Estimates for ideal, clean interfaces

At the surrogate r²SCAN+rVV10 level, I-42d ZnSnP2(110) on P3121 Se(10-10) shows a work of separation of 0.4 J/m².
At the surrogate r²SCAN+rVV10 level, rhombohedral bismuth(0001) on a tetragonal Gd2BiO2(001) substrate shows a work of separation of 1.4 J/m².
According to surrogate r²SCAN+rVV10, P63/mmc Co(10-10) on Fm-3m Pt(100) has a work of separation of 4.3 J/m².
According to surrogate r²SCAN+rVV10, Pm-3m NiAl(110) on P63/mmc LaSeF(10-10) (remark: this method failed a lab check: work of separation) has a work of separation of 0.5 J/m².